# Predictions of a model fitted to DFT for possibly hypothetical materials (not simulated directly)

Calculations on Ni<sub>3</sub>Ba<sub>2</sub> [R-3m, No. 166] with ML-DFT-r2SCAN yield a volume of 26.9 Å3/atom.
With ML-r2SCAN+rVV10, we obtain for MnCs<sub>2</sub>Cl<sub>6</sub> [Fm-3m, No. 225] a magnon band width of 3.3 meV.
Calculations on Cs2FeH8 [I-42m] (at 300 K) with ML-DFT-r2SCAN yield a lattice thermal diffusivity of 0.95 mm²/s.
With ML-DFT-r2SCAN, we obtain for AgGa<sub>2</sub>Fe<sub>6</sub> [C2/m, No. 12] a stiffness matrix element C<sub>44</sub> of 75.2 GPa.
With ML-r2SCAN+rVV10, we obtain for C16H15NOS [P-1] an estimated min. direct gap of 2.89 eV.
Calculations on Zr<sub>2</sub>YGe<sub>9</sub> [P4/mmm, No. 123] with ML-DFT-r2SCAN yield an A^U of 0.73.
Calculations on SnHg<sub>2</sub>Cu<sub>2</sub>O<sub>5</sub> [P-1, No. 2] with ML-r2SCAN+rVV10 yield a K/μ of 2.96.
With ML-r2SCAN+rVV10, we obtain for ZrN(100) (Fm-3m) deposited on Ru<sub>7</sub>B<sub>3</sub>(10-10) (P6<sub>3</sub>mc) a work function of ZrN minus that of Ru<sub>7</sub>B<sub>3</sub> of -2.67 eV.
Calculations on GeBr<sub>2</sub>F<sub>10</sub> [P2<sub>1</sub>/c, No. 14] with ML-r2SCAN+rVV10 yield an electron density-of-states effective mass of 3.7 m₀.
With ML-r2SCAN+U, we obtain for BaMnTeO6 [P312] a hole effective mass along [001] of 11.3 m₀.
With ML-r2SCAN+U+rVV10 shifted to the HSE06 gap, we obtain for AgMn<sub>6</sub>Br<sub>13</sub>F [P2<sub>1</sub>/c, No. 14] a birefringence in the long-wavelength limit of 0.145.
With ML-r2SCAN+rVV10, we obtain for Ca4YTe5 [P6322] an imaginary relative permittivity (2nk) at 633 nm of 0.1.
With ML-r2SCAN+rVV10, we obtain for C<sub>5</sub>H<sub>12</sub>BaCl<sub>2</sub>O<sub>11</sub>As<sub>2</sub> [C2/m, No. 12] an inverse volume compressibility of 19 GPa.
Calculations on Ag(111) (Fm-3m) deposited on GeTe<sub>2</sub>(010) (Ibam), coincidence cell 2 with ML-r2SCAN+rVV10 yield a shortest film–substrate distance of 2.73 Å.
Calculations on AuCdSn [F-43m] with ML-DFT-r2SCAN yield an interband imaginary permittivity ε″ at 1.25 eV of 11.0.
Calculations on AlIn<sub>4</sub>Zn<sub>3</sub>Sr<sub>2</sub> [P-4m2, No. 115] with ML-DFT-r2SCAN yield a lowest plasmon energy ħω_pl of 11.4 eV.
Calculations on AgCs<sub>2</sub>Br<sub>7</sub> [I4/mmm, No. 139] with ML-r2SCAN + spin-orbit coupling yield a spin-splitting parameter α of the conduction band of 0.0000 eV Å.
With ML-DFT-r2SCAN, we obtain for Gd(OH)3 [P63/m] a Fröhlich electron-phonon coupling parameter for holes of 4.3.
Calculations on the (100) facet of vanadyl arsenate [Pnma, No. 62] with ML-DFT-r2SCAN yield an estimated band gap energy at the crystal face of 1.73 eV.
With ML-r2SCAN shifted to the HSE06 gap, we obtain for rubidium silicofluoride [Immm, No. 71] an E<sub>onset</sub> (direct absorption, α = 10/μm) of 10.59 eV.
Calculations on Se28H14F10Sb4 [P-1] with ML-r2SCAN+rVV10 yield a valence band DOS mass of 4.1 m₀.
Calculations on CaNi2In2 [Cm] with ML-DFT-r2SCAN yield a density of states at the Fermi level of 0.541 per eV per atom.
Calculations on non-crystalline HfMgWO<sub>x</sub> (Hf:Mg:W = 83:9:8) with ML-r2SCAN with HSE06's shift (remark: a learned potential made the glass; this method failed a lab check) yield a n at 633 nm of 2.071.
Calculations on KCs<sub>3</sub>Te<sub>6</sub>S<sub>5</sub> [P31m, No. 157] with ML-r2SCAN+rVV10 shifted to the HSE06 gap yield an E<sub>onset</sub> (direct absorption, α = 1/μm) of 1.84 eV.